Formula  Method  Remark  Interfacial work of separation [J m⁻²]
Au(111) on NaF(001) (rock salt structure)  ML-r2SCAN+rVV10  this method failed a lab check  0.40
interface between Na(110) and Nb2C(01−12) (anti-CdI2 type)  ML-r2SCAN+rVV10  this method failed a lab check  1.26
interface between Pd(111) and NiGe(011) (MnP type)  ML-r2SCAN+rVV10  this method failed a lab check  3.18
interface between W(110) and CaMoO4(112) (scheelite type)  ML-r2SCAN+rVV10  this method failed a lab check  1.49
interface between Re(0001) and Sr-terminated SrSnO3(010) (orthorhombic perovskite type)  ML-r2SCAN+rVV10  this method failed a lab check  0.99
Zn(0001) on MgTiO3(10−14) (ilmenite structure)  ML-r2SCAN+rVV10  this method failed a lab check  0.56
Ir(001) on SiC(10−10) (4H structure)  ML-r2SCAN+rVV10  this method failed a lab check  4.33
interface between Pb(001) and CaMoO4(112) (scheelite type)  ML-r2SCAN+rVV10  this method failed a lab check  0.34
interface between Cr(110) and SnO2(100) (rutile type)  ML-r2SCAN+rVV10  this method failed a lab check  3.60
Al3Sc(111) on K-ended KMgF3(001) (cubic perovskite structure)  ML-r2SCAN+rVV10  this method failed a lab check  0.34
interface between Pb(111) and VB(101) (CrB type)  ML-r2SCAN+rVV10  this method failed a lab check  1.82
interface between CuPd(110) and YPO4(100) (zircon type)  ML-r2SCAN+rVV10  this method failed a lab check  0.85
interface between Pb(001) and OsB2(110) (ruthenium diboride type)  ML-r2SCAN+rVV10  this method failed a lab check  1.51
interface between Nb(110) and WB(112) (α-MoB type)  ML-r2SCAN+rVV10  this method failed a lab check  4.82
interface between CuAu(101) and Li-terminated LiAlO2(101) (γ-LiAlO2 type)  ML-r2SCAN+rVV10  this method failed a lab check  0.64
interface between Re(0001) and W2B(101) (CuAl2 type)  ML-r2SCAN+rVV10  this method failed a lab check  5.54
interface between Sn(100) and Ti-terminated TiB2(0001) (aluminium diboride type)  ML-r2SCAN+rVV10  this method failed a lab check  3.52
interface between Au(111) and SrMoO4(112) (scheelite type)  ML-r2SCAN+rVV10  this method failed a lab check  0.52
Cd(0001) on Ti-ended TiB2(0001) (aluminium diboride structure)  ML-r2SCAN+rVV10  this method failed a lab check  3.02
interface between Rh(111) and MoSi2(110) (molybdenum disilicide type)  ML-r2SCAN+rVV10  this method failed a lab check  5.12
Nb(110) on CaWO4(112) (scheelite structure)  ML-r2SCAN+rVV10  this method failed a lab check  1.51
interface between Pb(001) and C-terminated W2C(110) (ζ-Fe2N type)  ML-r2SCAN+rVV10  this method failed a lab check  1.31
interface between Cu3Au(111) and TiSi-terminated Ti5Si3(10−11) (Mn5Si3 type)  ML-r2SCAN+rVV10  this method failed a lab check  3.03
interface between Ni(001) and B-terminated MgB2(0001) (aluminium diboride type)  ML-r2SCAN+rVV10  this method failed a lab check  5.63